TlNaRb5Cs5F12 (C2/m), (11-2) surface plane; ML-r²SCAN; surface energy: 0.21 J/m2
interface of SrHfO3 with Sr0.5Pb0.5Sn0.5Ti0.5O3 (substrate: SrTiO3(001)); an ML model of a dielectric-dependent hybrid + spin-orbit coupling (remark: this method failed a lab check); electron barrier from the first layer into the second: -1.41 eV